Surrogate-model predictions

At the estimated HSE06 level, the C_O-Zr_Zn associate in wurtzite ZnO (space group P63mc) shows a binding energy for C_O^{×} + Zr_Zn^{••} → (C_O-Zr_Zn)^{••} (positive if bound) of 0.15 eV.
At the ML-estimated HSE06 level, the Zn_Sr-Mn_i associate in tetragonal SrTiO3 (space group I4/mcm) (remark: shallow levels aren't counted) shows an ε(2+/3+) − Ev of 1.61 eV.
At the surrogate HSE06 level, Cu on Ga's site next to Y on Ga's site in zinc-blende GaAs (space group F-43m) shows a binding energy for Cu_Ga^{×} + Y_Ga^{×} → (Cu_Ga-Y_Ga)^{×} (positive if bound) of 0.14 eV.
At the ML-estimated r²SCAN level, Cr interstitial migration in α-quartz GeO2 (space group P3121) (neutral charge state) shows a migration barrier of 0.99 eV.
According to ML-predicted HSE06, the Ge_Ga-V_Ga associate in InGaZnO4 (space group P2/m) (ordered mixed crystal) has a binding energy for Ge_Ga^{•} + V_Ga′′′ → (Ge_Ga-V_Ga)′′ (positive if bound) of 1.34 eV.
According to ML-predicted HSE06, the Ca_Ga-W_Ga associate in wurtzite GaN (remark: shallow levels aren't counted) has an ε(+/2+) − Ev of 1.71 eV.
At the ML-predicted HSE06 level, Ca on W's site next to interstitial Na in 2H-WS2 (space group P63/mmc) shows a binding energy for Ca_W′ + Na_i^{•} → (Ca_W-Na_i)^{×} (positive if bound) of 0.72 eV.
At the ML-estimated HSE06 level, the Cu_Hf-Y_Hf associate in zircon-type HfSiO4 (remark: shallow levels aren't counted) shows an ε(4-/3-) − Ev of 3.78 eV.
At the estimated HSE06 level, the Ag_Al-Lu_Al associate in zinc-blende AlAs (remark: shallow levels aren't counted) shows an Ec − ε(2-/-) of 0.94 eV.
According to surrogate HSE06, the C_Se-Ca_W associate in 2H-WSe2 has a binding energy for C_Se′ + Ca_W′′ → (C_Se-Ca_W)′′′ (positive if bound) of -0.13 eV.
According to surrogate HSE06, the Hf_Sn-Li_Sn associate in rutile SnO2 (space group P42/mnm) has a binding energy for neutral defects (positive if bound) of 0.75 eV.
At the surrogate HSE06 level, the Hf–vacancy pair moving on the Y sublattice in rhombohedral YOF (space group R-3m) (2- charge state) shows a migration barrier of 3.3 eV.
At the ML-predicted HSE06 level, the C_i-Cl_i associate in diamond cubic Si (remark: shallow levels aren't counted) shows an ε(0/+) − Ev of 0.46 eV.
According to ML-r²SCAN, the Ag–vacancy pair moving on the Ni sublattice in orthorhombic NiSi (space group Pnma) has a migration barrier of 2.44 eV.
According to ML-HSE06, the Mg_Al-Si_O associate in alpha-Al2O3 has a binding energy for neutral defects (positive if bound) of 3.11 eV.
According to ML-HSE06, the B_Al-Si_Al associate in rhombohedral perovskite LaAlO3 has a binding energy for neutral defects (positive if bound) of 0.18 eV.